| compound | space group | system | theory | remark | predicted gap at face [eV] |
|---|---|---|---|---|---|
| orthorhombic WSc3O7 | C2221, #20 | (110) slab | ML-r2SCAN | - | 1.17 |
| tetragonal K3O3Cl | I4cm, #108 | (100) slab | ML-r2SCAN | - | 1.09 |
| monoclinic MoCa2O5 | C2, #5 | (001) slab | ML-r2SCAN | - | 3.04 |
| monoclinic C12H12Cl4Cu2Ru6 | C2/c, #15 | (110) slab | ML-r2SCAN+rVV10 | - | 0.57 |
| cubic HgCs3Se3 | P213, #198 | (100) slab | ML-r2SCAN+rVV10 | - | 1.20 |
| triclinic Re2La6Ca3Ba9O34 | P-1, #2 | (01-1) slab | ML-r2SCAN | - | 0.33 |
| monoclinic ordered Mg0.5Cd0.5O | C2/m, #12 | (11-1) slab | ML-r2SCAN | - | 1.56 |
| orthorhombic ReScMgN4 | Imma, #74 | (011) slab | ML-r2SCAN | - | 1.27 |
| orthorhombic Cu2BaO4 | Pmna, #53 | (010) slab | ML-r2SCAN | - | 0.89 |
| tetragonal ZnMgLi4O4 | I-42m, #121 | (102) slab | ML-r2SCAN | - | 3.10 |
| rhombohedral ZnSr4Te5 | R-3m, #166 | (11-23) slab | ML-r2SCAN+rVV10 | - | 1.44 |
| Sm3MnGaS7 | P63 | (10-12) surface | ML-r2SCAN+rVV10 | 4f levels left out | 1.53 |
| orthorhombic LiHF2 (lithium hydrogen difluoride) | Pnnm, #58 | (010) slab | ML-r2SCAN | - | 7.44 |
| TiNb3VPd3O12 | C2/c | (110) surface | ML-r2SCAN+U | - | 0.42 |
| Ba3YScS6 | R-3c | (01-12) surface | ML-r2SCAN+rVV10 | - | 2.21 |
| monoclinic Ag5LaCa2S6 | C2/m, #12 | (010) slab | ML-r2SCAN | - | 1.62 |